ML-r2SCAN with HSE06 band edges gives a silver monovacancy in Sn2Ag3Si3As6 in I-43m (at the allowed chemical potentials that minimize its formation energy) (remark: further charges may be stable) a formation energy at the VBM for charge state -1 of 0.09 eV. ML-r2SCAN+rVV10 gives Be3CdO4 in Pmn21 a volume per atom of 8.68 Å³/atom. ML-r²SCAN gives TiScAs in C2/m an elastic tensor component C13 of 58 GPa. ML-r²SCAN predicts that W4MoTa3 in P4/mmm has an atomisation energy per atom including spin-orbit effects of 7.44 eV/atom.